# Estimates from a network trained on simulations

* Mg₂MnFe₂CoO₈ [P4₁22], neutral O vacancy defect, O-rich: ML-r²SCAN+U E_form 4.12 eV
* Cu₃AsTe₄ [I4̄2m], neutral Cu vacancy defect, Cu-rich: ML-r²SCAN+rVV10 E_form 0.30 eV
* lanthanum gallium oxide LaGaO₃ [P6₃/mmc], neutral O vacancy defect, O-rich: ML-r²SCAN+rVV10 E_form 5.03 eV
* magnesium bismuth nitride Mg₆Bi₂N [Fm3̄m], neutral N vacancy defect, N-rich: ML-r²SCAN E_form 2.43 eV